Surrogate-model predictions

R-3c GaBO3(10-11) on Fm-3m RbCl(110) by surrogate r²SCAN+rVV10 => work per unit area to separate the interface into two free surfaces 0.45 J/m2
Im-3m Nb(110) on Pm-3n Nb3Ge(111) by surrogate r²SCAN+rVV10 => work per unit area to separate the interface into two free surfaces 3.89 J/m2
P63/mmc Re(0001) on C2/c Y2SiO5(11-1) by surrogate r²SCAN+rVV10 (remark: this method failed a lab check: work of separation) => work per unit area to separate the interface into two free surfaces 1.25 J/m2
LaRh(010)/CoSi(100) by surrogate r²SCAN+rVV10 => work per unit area to separate the interface into two free surfaces 2.34 J/m2
ZrTe3(10-1)/Bi(0001) by surrogate r²SCAN+rVV10 => work per unit area to separate the interface into two free surfaces 0.42 J/m2
Nb(111)/PtCoO2(0001) by surrogate r²SCAN+rVV10 => work per unit area to separate the interface into two free surfaces 6.05 J/m2
Bi2Te2S(0001)/GdVO4(100) by surrogate r²SCAN+rVV10 => work per unit area to separate the interface into two free surfaces 0.26 J/m2
MgAl2Se4(0001)/Ba5Ta4O15(0001) by surrogate r²SCAN+rVV10 => work per unit area to separate the interface into two free surfaces 0.27 J/m2
LaGaO3(001)/LaCrO3(100) by surrogate r²SCAN+rVV10 => work per unit area to separate the interface into two free surfaces 3.27 J/m2
Nb3Sn(100)/CdZnTe2(100) [zincblende (110)] by surrogate r²SCAN+rVV10 (remark: this method failed a lab check: work of separation) => work per unit area to separate the interface into two free surfaces 1.68 J/m2
FeNi3(100)/tetragonal GeO2(100) by surrogate r²SCAN+rVV10 (remark: this method failed a lab check: work of separation) => work per unit area to separate the interface into two free surfaces 1.97 J/m2
P63/mmc Pt2Si3(0001) on P-3m1 NiTe2(0001) by surrogate r²SCAN+rVV10 => work per unit area to separate the interface into two free surfaces 1.62 J/m2
Mo3B2(201)/Ag3PO4(110) by surrogate r²SCAN+rVV10 (remark: this method failed a lab check: work of separation) => work per unit area to separate the interface into two free surfaces 2.33 J/m2
Ni3Ge(110)/Bi12GeO20(110) by surrogate r²SCAN+rVV10 (remark: this method failed a lab check: work of separation) => work per unit area to separate the interface into two free surfaces 1.69 J/m2
SrCl2(110)/RuIn3(101) by surrogate r²SCAN+rVV10 => work per unit area to separate the interface into two free surfaces 0.63 J/m2
ZrH2(101)/ErSb(100) by surrogate r²SCAN+rVV10 => work per unit area to separate the interface into two free surfaces 1.49 J/m2